ML estimates for real and hypothetical materials (not first-principles results)

an ML model of a dielectric-dependent hybrid+SOC gives β-In0.25Ga1.75O3/β-AlIn0.5Ga0.5O3 on β-Al0.75Ga1.25O3(010) (remark: this method failed a lab check) an electron barrier from the first layer into the second of 0.24 eV.
an ML model of a dielectric-dependent hybrid+SOC gives PbTiO3/YIn0.75Lu0.25O3 on Ba0.5Pb0.5Zr0.5Ti0.5O3(001) (remark: this method failed a lab check) an electron barrier from the first layer into the second of 1.93 eV.
an ML model of a dielectric-dependent hybrid+SOC gives PbTiO3/LaScO3 on LaInO3(001) (remark: this method failed a lab check) an electron barrier from the first layer into the second of 2.77 eV.
an ML model of a dielectric-dependent hybrid+SOC predicts that the Sr0.5Pb0.5TiO3/NaSbO3 heterojunction grown on K0.5Ag0.5TaO3(001) (remark: this method failed a lab check) has an electron barrier from the first layer into the second of -1.41 eV.
an ML model of a dielectric-dependent hybrid+SOC predicts that SrSnO3/La0.5Bi0.5Al0.25Sc0.75O3 on PbHfO3(001) (remark: this method failed a lab check) has an electron barrier from the first layer into the second of 0.93 eV.
an ML model of a dielectric-dependent hybrid+SOC gives the K0.5Ag0.5TaO3/SrZrO3 heterojunction grown on SrHf0.5Sn0.5O3(001) (remark: this method failed a lab check) an electron barrier from the first layer into the second of 1.77 eV.
an ML model of a dielectric-dependent hybrid+SOC predicts that KTa0.25Nb0.75O3/K0.5Ag0.5NbO3 on GdScO3(001) (remark: this method failed a lab check) has an electron barrier from the first layer into the second of -0.02 eV.
an ML model of a dielectric-dependent hybrid+SOC predicts that the BiScO3/PbHf0.5Ti0.5O3 heterojunction grown on KTaO3(001) (remark: this method failed a lab check) has an electron barrier from the first layer into the second of -0.24 eV.
an ML model of a dielectric-dependent hybrid+SOC predicts that the NaTa0.25Nb0.75O3/K0.5Na0.5TaO3 heterojunction grown on LaAl0.5Sc0.5O3(001) (remark: this method failed a lab check) has an electron barrier from the first layer into the second of 0.39 eV.
an ML model of a dielectric-dependent hybrid+SOC gives the Ba0.5Ca0.5HfO3/KTaO3 heterojunction grown on Ba0.5Sr0.5HfO3(001) (remark: this method failed a lab check) an electron barrier from the first layer into the second of -2.01 eV.
an ML model of a dielectric-dependent hybrid+SOC predicts that the SrSn0.25Ti0.75O3/Ba0.5Sr0.5Hf0.25Ti0.75O3 heterojunction grown on Y0.5Bi0.5ScO3(001) (remark: this method failed a lab check) has an electron barrier from the first layer into the second of -0.15 eV.
an ML model of a dielectric-dependent hybrid+SOC predicts that the β-(Al0.25Ga0.75)2O3/β-AlIn0.5Ga0.5O3 heterojunction grown on β-In0.5Ga1.5O3(−201) (remark: this method failed a lab check) has an electron barrier from the first layer into the second of 0.16 eV.
an ML model of a dielectric-dependent hybrid+SOC gives the SrSnO3/KTaO3 heterojunction grown on K0.5Na0.5Nb0.5Sb0.5O3(001) (remark: this method failed a lab check) an electron barrier from the first layer into the second of -0.45 eV.
an ML model of a dielectric-dependent hybrid+SOC predicts that Sr0.5Pb0.5Zr0.25Sn0.75O3/Sr0.5Ca0.5HfO3 on KSbO3(001) (remark: this method failed a lab check) has an electron barrier from the first layer into the second of 1.28 eV.
an ML model of a dielectric-dependent hybrid+SOC predicts that the β-Al1.5In0.25Ga0.25O3/β-AlGaO3 heterojunction grown on β-AlGaO3(010) (remark: this method failed a lab check) has an electron barrier from the first layer into the second of 0.19 eV.
an ML model of a dielectric-dependent hybrid+SOC gives the PbSnO3/KTa0.25Nb0.75O3 heterojunction grown on Ba0.5Ca0.5HfO3(001) (remark: this method failed a lab check) an electron barrier from the first layer into the second of -0.46 eV.